ML-r²SCAN predicts that CoMnTi2 in Fm-3m, no. 225 has a spontaneous magnetization of 0.019 T.